Estimates from a network trained on simulations for possibly hypothetical materials (not calculations)

cubic Se4 Sn1 Sr3 [Pm3̄m] was studied in ML-r2SCAN, where its mh equals 0.12 m₀.
the (101̄0) rhombohedral Cd1 Pb2 Sb2 surface [R3̄m] was studied in ML-r2SCAN+rVV10, where its surface formation energy equals 0.5 J/m2.
Within ML-r2SCAN, the V₃Ir/GaN(0001) metal-semiconductor junction is found to have an interface energy E_int of 1.5 J/m2.
amorphous (TiO₂)₀.₅₈₈(ZrO₂)₀.₃₈₁(Al₂O₃)₀.₀₃₁ was studied in ML-r2SCAN (remark: a learned potential made the glass), where its DC dielectric constant equals 26.